Compound	Space group	System	Method	Remark	Result
amorphous Sc72P15Zr13	-	-	ML-r2SCAN meta-GGA	a learned potential made the glass	per-atom formation energy -0.37 eV/atom
a-SiMgON (31.2 at.% Si, 5.1 at.% Mg, 56.1 at.% O and 7.6 at.% N)	-	-	ML-HSE06 hybrid DFT	a learned potential made the glass	estimated bandgap energy with band tails included 4.97 eV
Ta2O5	Cm	F on O's site	ML-r2SCAN with HSE06 band edges	further charges may be stable	trap level E$_t$ − E$_v$ (+/0) 4.23 eV
Te impurity in Ta at T = 550 K	-	-	ML-r2SCAN meta-GGA	-	intergranular segregation free energy -0.96 eV
tetragonal ZrBeAl	P4$_2$, tetragonal	-	ML-r2SCAN meta-GGA	-	room-temperature resistivity 29.5 μΩ·cm
junction between Ga$_{0.5625}$In$_{0.4375}$As and In$_{0.4375}$Al$_{0.5625}$As$_{0.25}$Sb$_{0.75}$ grown on In$_{0.6875}$Al$_{0.3125}$P(001)	-	-	ML-HSE06 + spin-orbit coupling	this method failed a lab check	conduction band lineup (In$_{0.4375}$Al$_{0.5625}$As$_{0.25}$Sb$_{0.75}$ measured from In$_{0.4375}$Ga$_{0.5625}$As) 0.63 eV
Pm-3m ScRh3(100) on Pm-3m BaSnO3(100)	-	-	ML-r2SCAN+rVV10 with HSE06 band edges	this method failed a lab check	electron barrier height -0.58 eV
triclinic BaRe$_2$O$_8$·H$_2$O	P$\bar{1}$, triclinic	-	ML-r2SCAN meta-GGA	-	static ε$_r$ 6.34
TiN(001)/Ti-terminated Ti$_2$GaC(0001) stack	-	-	ML-r2SCAN+rVV10	this method failed a lab check	work of separation 2.98 J/m^2
orthorhombic Pt$_3$Sn$_2$	Pnma, orthorhombic	(101) surface	ML-r2SCAN meta-GGA	-	surface energy per unit area 1.06 J/m^2
ScHfTaO6	P-31c	-	ML-r2SCAN meta-GGA	-	CBM effective mass 2.01 m0
rhombohedral ZnCoMn$_3$O$_8$	R$\bar{3}$m, rhombohedral	-	ML-r2SCAN+U	-	CBM effective mass 1.33 m0